Surrogate-model predictions for materials that may not exist.

Within ML-r2SCAN meta-GGA, C14H10IN in Cc (temperature: 300) is found to have a mean lattice thermal conductivity with one isotope of each element at 300 K by the Boltzmann equation in r2SCAN of 1.12 W/(m K).